Output of a DFT surrogate (not calculations).

With ML-r2SCAN+rVV10, we obtain for GdYSb₂I₁₂ (R3) a shear modulus of 6.3 GPa. Calculations on Zn₁₅Cu₆Te₉Au₄ (Fm3̄m) with ML-DFT (PBEsol) yield a resistivity ρ at 300 K of 51 micro-ohm cm. Calculations on amorphous SiZrBOxNy (Si:Zr:B = 44:28:28, O:N = 89:11) with ML-r2SCAN with HSE06's shift (remark: a learned potential made the glass; this method failed a lab check) yield an estimated Tauc optical gap of 4.87 eV. With ML-r2SCAN+D3, we obtain for amorphous Ge18Ga10Te72 (remark: a learned potential made the glass) an estimated electronic band gap ignoring tail states of 0.94 eV. Calculations on the (0001) surface of AlSn₂Bi (R3̄m) with ML-r2SCAN+rVV10 yield a WF of 4.24 eV. With an ML model of a dielectric-dependent hybrid + SOC, we obtain for the junction between barium zirconate and lead metastannate, pseudomorphic on PbHfO₃(001) (remark: this method failed a lab check) a ΔEc (PbSnO₃ relative to BaZrO₃) of -1.52 eV. With ML-HSE06 hybrid DFT, we obtain for ZrCd₆Pb₆O₈F₁₂ (P1̄) an estimated electronic band gap of 3.53 eV. Calculations on a native oxygen interstitial (Oᵢ) in Ga₆SnO₈(NbO₄)₂ (C2) with ML-r2SCAN with HSE06 band edges (remark: further charges may be stable) yield a (+/0) level relative to the valence band maximum of 1.63 eV.